# Surrogate-model predictions (not first-principles results)

orthorhombic BiTaO4 in Pnna, Sn substituting for Bi (Sn_Bi), defect formation energy minimized over growth conditions by ML-r2SCAN with HSE06 band edges (remark: further charges may be stable) => formation energy with the Fermi level at midgap 1.11 eV
non-crystalline Al0.41Ti0.26Zr0.22La0.11O1.74 by ML-r2SCAN+rVV10 (remark: a learned potential made the glass) => mass density 4.38 g/cm3
(101)-oriented orthorhombic Sb2O3F4 surface in Cmcm by ML-r2SCAN+rVV10 => surface energy γ 0.58 J m⁻²
monolayer SnS2 on Bi(101) by ML-r2SCAN+rVV10 with HSE06 band edges (remark: this method failed a lab check) => φBn 0.20 eV